Values estimated by a neural network for possibly hypothetical materials (not calculations):

formula, space group, theory, imaginary part of the interband dielectric function at 1 eV
tetragonal Pb3Te, P4/mmm, ML-r2SCAN+rVV10, 22
Ta2AlBi6, P3m1, ML-r2SCAN+rVV10, 34
Ba3Mg4Ga2, C2/m, ML-r2SCAN meta-GGA, 31
orthorhombic Y2MgGe8, Immm, ML-r2SCAN meta-GGA, 49